# Surrogate-model predictions for possibly hypothetical materials (not calculations)

Within ML-r2SCAN+rVV10, an Al2 Mg1 Sb4 Sn1(102) slab (I-42m, tetragonal) is found to have an E_vac − E_VBM of 5.03 eV. a N2 O1 Ta1 Y1(-111) slab (P-1, triclinic) was studied in ML-r²SCAN, where its E_vac − E_VBM equals 5.25 eV.